Estimates, from a fitted model

For each compound: ML-estimated band gap [eV]; ML-estimated Debye temperature θ_D [K]
Sr₂CuP₂H₈O₁₂: 3.62 420
Sr₀.₉₉Mg₀.₀₁Cl₂: 7.47 240
In₀.₂As₁.₈Pb₂S₅: 1.76 190
Rb₀.₈₅K₀.₁₅CaF₃: 10.78 360
YbSc₃TeO₉ (#173): 3.38 530
Ba3Nb0.1Ta1.9Se9: 1.53 170
Ca₂.₇₅Sr₀.₂₅SiO: 0.89 450
Ag₂Cd₀.₀₃Co₀.₉₇GeS₄: 1.94 240
GdAuO3: 2.60 310
Rb₃Hf₂P₅Se₁₈: 1.91 150
Rb₂W₃Se₃O₁₆: 3.63 260
Y₀.₉Ta₀.₁N: 1.56 570
Sr0.9Ba0.1HCl: 4.75 300
Cs₆Ta₄Te₂₅: 0.90 130
EuTl₈Cu₂S₇: 1.15 140
LiSn₂Ni₃O₆: 2.16 370
K₃Ta₂S₁₀.₈₉Se₀.₁₁: 2.13 190
SrVNO₂: 1.78 420
K₃TlSi₃Se₈ (#125): 2.36 160
RbLiMoO4: 4.42 250
zinc metagermanate (ZnGeO₃): 4.75 490
FeSi1.8C0.2: 0.63 740
AgSmTe₂: 1.11 180
Ca3Al2Si3O11.95Ni0.05: 6.54 830